Predictions of a model fitted to DFT for materials that may not exist

the Cd0.375Zn0.625Te/In0.25Al0.75As0.5Sb0.5 interface, strained to GaP0.1875Sb0.8125 (001) was studied in ML-HSE06+SOC (remark: this method failed a lab check), where its valence band offset ΔEv (positive if lower in In0.25Al0.75As0.5Sb0.5) equals 0.00 eV. the CdSe0.6875S0.3125/Mg0.875Cd0.125Se interface, strained to InP (001) was studied in ML-HSE06+SOC (remark: this method failed a lab check), where its valence band offset ΔEv (positive if lower in Cd0.125Mg0.875Se) equals 0.60 eV.